Estimated by a model fitted to DFT

compound, system, theory, remark, (−1/−3) thermodynamic transition level above the valence band edge [eV]
wurtzite AlN, C atom occupying a N lattice site neighboring the C interstitial (C(N)–C(i)), surrogate hybrid DFT (HSE06), shallow levels aren't counted, 4.78